Estimates for ideal, clean interfaces

rhombohedral Sb (0001) grown on tetragonal ZrO2 (101) by surrogate r²SCAN+rVV10 (remark: this method failed a lab check: work of separation) → ideal work of separation 0.37 J/m^2
orthorhombic ZrSi (010) grown on tetragonal Pd4S (001) by surrogate r²SCAN+rVV10 → ideal work of separation 3.95 J/m^2
monoclinic Ir4Si5 (001) grown on orthorhombic ZrGeTe4 (010) by surrogate r²SCAN+rVV10 (remark: this method failed a lab check: work of separation) → ideal work of separation 0.62 J/m^2
Fe(110) on TiAl-ended Ti3AlN(111) (antiperovskite structure) by surrogate r²SCAN+rVV10 (remark: this method has passed no lab check, and failed one on pairs that react) → ideal work of separation 4.79 J/m^2
tetragonal CdSnP2 (110) grown on tetragonal AlInAs2 (100) [zincblende (110)] by surrogate r²SCAN+rVV10 → ideal work of separation 1.77 J/m^2
P63/mmc Zr(10-11) on R-3m YOF(01-12) by surrogate r²SCAN+rVV10 (remark: this method failed a lab check: work of separation) → ideal work of separation 1.55 J/m^2
rhombohedral KHoS2 (0001) grown on InSe (0001) [P63/mmc] by surrogate r²SCAN+rVV10 → ideal work of separation 0.23 J/m^2
rhombohedral KLaS2 (10-14) grown on tetragonal MgF2 (100) by surrogate r²SCAN+rVV10 → ideal work of separation 0.38 J/m^2
monoclinic Ta2Te3 (20-1) grown on cubic PdAs2 (100) by surrogate r²SCAN+rVV10 → ideal work of separation 0.47 J/m^2
Pm-3m LaPd3(100) on Fm-3m Ag(110) by surrogate r²SCAN+rVV10 → ideal work of separation 2.79 J/m^2
cubic FeRh (110) grown on tetragonal MgF2 (110) by surrogate r²SCAN+rVV10 (remark: this method failed a lab check: work of separation) → ideal work of separation 0.73 J/m^2
Fm-3m CoSi2(110) on Cmce P(010) by surrogate r²SCAN+rVV10 (remark: this method failed a lab check: work of separation) → ideal work of separation 1.13 J/m^2
Pm-3m AuZn(110) on Fm-3m Co2FeAl(111) by surrogate r²SCAN+rVV10 → ideal work of separation 3.29 J/m^2
hexagonal WN (10-10) grown on cubic Ta (110) by surrogate r²SCAN+rVV10 → ideal work of separation 4.43 J/m^2
orthorhombic NaAlF4 (010) grown on cubic MgSe (100) by surrogate r²SCAN+rVV10 → ideal work of separation 0.25 J/m^2
cubic HgPo (100) grown on tetragonal MoO2 (001) by surrogate r²SCAN+rVV10 → ideal work of separation 1.29 J/m^2